# Predictions of a model fitted to DFT for materials that may not exist

Calculations on LaPd5 (P6/mmm) with ML-r2SCAN yield a vibrational free energy (1000 K) of -483 meV/atom.

With ML-r2SCAN, we obtain for Sr$_{3}$AlN$_{3}$ (P6$_{3}$/m) a vibrational free energy (1000 K) of -284 meV/atom.

With ML-r2SCAN, we obtain for KNa2BiO3 (Cm) a vibrational free energy (1000 K) of -335 meV/atom.

Calculations on CrOs$_{2}$WO$_{8}$ (I$\bar{4}$2m) with ML-r²SCAN+U yield a vibrational free energy (1000 K) of -180 meV/atom.